Machine-learning estimates, not calculations

estimated r2SCAN+rVV10 predicts that P6/mmm CoSn(0001) on R-3c Ni3C(10-14) has a work of separation of 4.18 J/m².

estimated r2SCAN+rVV10 gives Cmcm TaB(010) on Pm-3m SrTiO3(110) (remark: this method failed a lab check: work of separation) a work of separation of 2.85 J/m².

estimated r2SCAN+rVV10 predicts that an Os (0001)/rock salt-type NaCl (110) stack (remark: this method failed a lab check: a work of adhesion's change between two substrates) has a work of separation of 0.61 J/m².

estimated r2SCAN+rVV10 gives the cubic HfMo$_2$ (111)/orthorhombic CoB (001) interface a work of separation of 5.74 J/m².

estimated r2SCAN+rVV10 gives the orthorhombic Nb$_5$B$_6$ (010)/orthorhombic CaTi$_2$O$_4$ (001) interface a work of separation of 3.2 J/m².

estimated r2SCAN+rVV10 gives I4/mmm TiAl3(101) on P-62m Pt2Ge(11-21) a work of separation of 3.98 J/m².

estimated r2SCAN+rVV10 gives the cubic MgCu$_2$ (111)/tetragonal SeO$_2$ (100) interface (remark: this method failed a lab check: work of separation) a work of separation of 3.04 J/m².

estimated r2SCAN+rVV10 gives the cubic Co (111)/tetragonal TeO$_2$ (101) interface (remark: this method failed a lab check: work of separation) a work of separation of 1.5 J/m².

estimated r2SCAN+rVV10 gives the tetragonal ZnCN$_2$ (110)/tetragonal ZrO$_2$ (101) interface a work of separation of 0.97 J/m².

estimated r2SCAN+rVV10 gives the cubic MgPd (100)/cubic Ni$_3$Ge (110) interface a work of separation of 3.35 J/m².

estimated r2SCAN+rVV10 gives the orthorhombic CaAg (001)/tetragonal MoO$_2$ (100) interface a work of separation of 1.84 J/m².

estimated r2SCAN+rVV10 gives the tetragonal YSi$_2$ (103)/rhombohedral CaGa$_2$As$_2$ (10-14) interface (remark: this method failed a lab check: work of separation) a work of separation of 0.97 J/m².